Estimates, from a fitted model

# ML-estimated static relative permittivity; ML-estimated bandgap [eV]; ML-estimated Debye temperature θ_D [K]; ML-estimated polycrystalline Young's modulus [GPa]
SrTe<sub>4</sub>O<sub>9</sub> 16.9 3.66 245 56
RbCrGaSbSe6 14.4 1.30 177 35.1
Fe<sub>2</sub>MoO<sub>6</sub> 29.0 1.72 517 180
Ag<sub>8</sub>Se<sub>6</sub>Si 14.4 1.09 151 33.9
europium(III) iodide (EuI<sub>3</sub>) 8.0 1.71 116 22.1
Rb<sub>2</sub>B<sub>4</sub>MnV<sub>2</sub>O<sub>14</sub> 7.3 2.07 392 71
ScTiTaO6 39.5 3.68 576 245
Sr<sub>3</sub>Eu<sub>3</sub>Mn<sub>8</sub>V<sub>2</sub>O<sub>19</sub> 20.8 1.58 403 153
KBr<sub>0.8</sub>I<sub>0.2</sub> [Fm-3m] 4.87 6.52 157 17.9
Ti<sub>0.25</sub>Ce<sub>0.25</sub>Hf<sub>0.25</sub>Ge<sub>0.0625</sub>Co<sub>0.1875</sub>O<sub>2</sub> 26.2 2.32 436 180
TbTiNbO<sub>6</sub> 28.3 3.50 481 180
GdNbS<sub>4</sub> 18.5 1.58 288 76
La<sub>3</sub>ScWO<sub>9</sub> 25.0 3.62 407 169
K<sub>4</sub>O<sub>14</sub>Se<sub>3</sub>W 7.4 3.93 248 33.4
Ba<sub>3</sub>CaTa<sub>2</sub>S<sub>9</sub> [P-3m1] 36.6 1.70 253 73
Sr<sub>3</sub>LaTa<sub>3</sub>Se<sub>12</sub> 27.0 1.13 193 52
YbLi<sub>6</sub>Y<sub>3</sub>O<sub>9</sub> 15.8 4.17 528 157
CaSiHfO<sub>5</sub> 16.7 6.48 490 166
Rb<sub>2</sub>OBr<sub>4</sub> 6.5 2.09 117 13.0
NdPrO3 [Pnma] 25.9 4.71 383 156
O<sub>0.5</sub>S<sub>0.5</sub> 4.35 3.51 205 16.5
Ca<sub>2</sub>GdTaO<sub>6</sub> 27.4 4.75 456 193
RbNaSe<sub>2</sub>O<sub>7</sub> 6.4 4.59 259 36.1
K<sub>0.66</sub>Na<sub>0.34</sub>NbO<sub>3</sub> 111 3.39 508 183
Na2OsO3 [P21/m] 15.4 0.14 379 107
Sc<sub>0.13</sub>Al<sub>0.87</sub>N 11.8 5.45 846 266
Li<sub>3</sub>K(MoO<sub>4</sub>)<sub>2</sub> [P-3m1] 6.1 4.45 335 45.8
Se<sub>5</sub>SiY<sub>2</sub> 14.2 1.88 251 71
Rb<sub>6</sub>HgS<sub>4</sub> [P6<sub>3</sub>mc] 8.0 2.47 157 24.1
Li2HF3 7.7 11.49 516 63
Hg0.5Ca0.5BaSi2O6 9.7 4.38 389 103
K3YIn2O6 12.0 4.07 410 126